| formula | space group | method | n-type DOS effective mass [mₑ] |
|---|---|---|---|
| C22H16N2 | P-1, No. 2 | ML-r2SCAN | 3.9 |
| Al2Mg3O12Si3 garnet | - | ML-r2SCAN | 0.39 |
| K3ICl2 | P-3m1 | ML-r2SCAN+rVV10 | 0.41 |
| Cl8K6Pb | Fm-3m, No. 225 | ML-r2SCAN+U+rVV10 | 2.53 |